README: all listed values are machine-learned estimates of what the stated method would give and should not be cited as calculations or measurements. Some random noise has been added.

In estimated HSE06, the binding energy (neutral pair relative to its separate neutral parts, positive if bound) associated with the Ga-on-Si substitution paired with Sr at a site normally held by Ge at nearest-neighbour distance in SiGe, ordered as zinc blende (the real alloy is random) is 0.8 eV.
For the TiAl(101)/Hf-ended orthorhombic perovskite-type SrHfO3(101) stack with F impurities at 5.3e14 cm⁻² between the layers (remark: not checked against measurements), the relaxed film-substrate work of separation at the estimated r2SCAN level of theory is 0.35 J/m².
Based on estimated HSE06, the pair dissociation energy (energy needed to split the neutral pair into isolated neutral defects) for a pair of adjacent defects in CeO2 comprising the Nb_i defect and a single Cl atom replacing O is estimated at -0.2 eV.
Estimated HSE06 predicts the binding energy (energy released when two neutral defects form a neutral pair) for the nearest-neighbour configuration of Br on a host lattice site and the Br_Si substitutional defect in silicon to be 2.92 eV.
In this work, the interfacial work of separation for Bi(0001) in contact with Mo2N(100) (anti-anatase structure) across an interface containing 1.14 ML of N (remark: this method has passed no lab check, and failed one on pairs that react) at the estimated r2SCAN+rVV10 level is 0.63 J/m².
For the Mn_i defect directly beside S at an interstitial site in silicon (remark: all defects neutral), the estimated HSE06 pairwise binding energy is 1.1 eV.
For a system consisting of a vacancy left by a missing O atom next to substitutional Y on the N site in orthorhombic Si2N2O, the estimated HSE06 pair binding energy (neutral charge states, negative if unbound) is 2.94 eV.
Estimated r2SCAN puts the solute segregation energy (energy with the dopant at its preferred interface site less that with it in the semiconductor) for the Rh (fcc)/Si(001) interface with Mn at an interstitial site (remark: an idealized interface) at about -1.9 eV.
